Mg3ZnIn8Te16 [Pm, No. 6]; ML-r²SCAN+rVV10; enthalpy of formation: -0.55 eV atom⁻¹
MgGaAlON2 [I4_1/amd, No. 141]; ML-r²SCAN0; enthalpy of formation: -1.60 eV atom⁻¹